Estimates for ideal, clean interfaces

| Crystal | Method | Remark | Result |
|---|---|---|---|
| interface between Ru (0001) and B-terminated ScB2 (0001) | ML-predicted r²SCAN+rVV10 | this method has passed no lab check, and failed one on pairs that react | work of interfacial separation per unit area 5.86 J m⁻² |
| ScNbO4 (110) covered by ThCu2P2 (10-11) | ML-predicted r²SCAN+rVV10 | - | interface separation energy 1.07 J m⁻² |
| AuZn (100) covered by NdMg2 (100) | ML-predicted r²SCAN+rVV10 | - | interface separation energy 2.67 J m⁻² |
| I4/mmm Ba2ZrO4(001) on F-43m VFeSb(100) | ML-predicted r²SCAN+rVV10 | - | interface separation energy 1.54 J m⁻² |
| P-421c Pd4S(001) on Fm-3m VN(100) | ML-predicted r²SCAN+rVV10 | - | interface separation energy 2.22 J m⁻² |
| Ni2In3 (0001) covered by ZrB2 (10-11) | ML-predicted r²SCAN+rVV10 | - | interface separation energy 2.1 J m⁻² |
| SrNiF6 (11-20) covered by MgF2 (100) | ML-predicted r²SCAN+rVV10 | - | interface separation energy 0.43 J m⁻² |
| interface between RuAl (110) and TiB (101) | ML-predicted r²SCAN+rVV10 | this method has passed no lab check, and failed one on pairs that react | work of interfacial separation per unit area 4.02 J m⁻² |
| Nb4O5 (100) covered by Mo5Si3 (110) | ML-predicted r²SCAN+rVV10 | - | interface separation energy 3.96 J m⁻² |
| WSi2 (110) covered by ScPt (111) | ML-predicted r²SCAN+rVV10 | - | interface separation energy 3.69 J m⁻² |
| BaNiO3 (11-20) covered by LiPd (10-11) | ML-predicted r²SCAN+rVV10 | this method failed a lab check: work of separation | interface separation energy 1.79 J m⁻² |
| TmNiSb (100) covered by TaB2 (10-11) | ML-predicted r²SCAN+rVV10 | this method failed a lab check: work of separation | interface separation energy 2.37 J m⁻² |
| Sr3BiN (110) covered by ZrSi (010) | ML-predicted r²SCAN+rVV10 | this method failed a lab check: work of separation | interface separation energy 0.85 J m⁻² |
| SnSe (100) [Pnma] covered by Zr5Al3C (0001) | ML-predicted r²SCAN+rVV10 | this method failed a lab check: work of separation | interface separation energy 1.92 J m⁻² |
| CuAu (101) covered by Zn (0001) | ML-predicted r²SCAN+rVV10 | - | interface separation energy 2.09 J m⁻² |
| cubic GaN (110) covered by LaMg3 (100) | ML-predicted r²SCAN+rVV10 | this method failed a lab check: work of separation | interface separation energy 2.15 J m⁻² |